| Crystal | Theory | Remark | Reversible work of separation per unit interface area [J m-2] |
|---|---|---|---|
| bilayer SrBr2(H2O)2 | ML-r2SCAN+rVV10 | this method failed a lab check | 0.472 |
| RuOI2 bilayer | ML-r2SCAN+rVV10 | this method failed a lab check | 0.290 |
| DyI3 bilayer | ML-r2SCAN+rVV10 | this method failed a lab check | 0.188 |
| STe bilayer | ML-r2SCAN+rVV10 | this method failed a lab check | 0.329 |
| VFe2Se2 bilayer | ML-r2SCAN+rVV10 | this method failed a lab check | 0.360 |
| Sr5Se2I6 bilayer | ML-r2SCAN+rVV10 | this method failed a lab check | 0.217 |
| Nb2SiS4 bilayer | ML-r2SCAN+rVV10 | this method failed a lab check | 0.334 |
| Sr3Cu2O4I2 bilayer | ML-r2SCAN+rVV10 | this method failed a lab check | 0.293 |
| PdCl2 bilayer | ML-r2SCAN+rVV10 | this method failed a lab check | 0.258 |
| bilayer VOI3 | ML-r2SCAN+rVV10 | this method failed a lab check | 0.223 |
| bilayer CaI2 | ML-r2SCAN+rVV10 | this method failed a lab check | 0.163 |
| Pt2AlSe3 bilayer | ML-r2SCAN+rVV10 | this method failed a lab check | 0.456 |
| CuF(OH) bilayer | ML-r2SCAN+rVV10 | this method failed a lab check | 0.862 |
| Ni(OH)2 bilayer | ML-r2SCAN+rVV10 | this method failed a lab check | 0.643 |
| HfTe3 bilayer | ML-r2SCAN+rVV10 | this method failed a lab check | 0.381 |
| PbAs2Se4 bilayer | ML-r2SCAN+rVV10 | this method failed a lab check | 0.323 |
| bilayer TaNiTe2 | ML-r2SCAN+rVV10 | this method failed a lab check | 0.372 |
| bilayer GeTe | ML-r2SCAN+rVV10 | this method failed a lab check | 0.343 |
| Cu2Te5 bilayer | ML-r2SCAN+rVV10 | this method failed a lab check | 0.440 |
| As4Te3S3 bilayer | ML-r2SCAN+rVV10 | this method failed a lab check | 0.321 |
| bilayer Ni2LuTe2 | ML-r2SCAN+rVV10 | this method failed a lab check | 0.377 |
| Mg3Ge2O5(OH)4 bilayer | ML-r2SCAN+rVV10 | this method failed a lab check | 0.348 |
| Sb4Te3Se3 bilayer | ML-r2SCAN+rVV10 | this method failed a lab check | 0.310 |
| MnS bilayer | ML-r2SCAN+rVV10 | this method failed a lab check | 0.381 |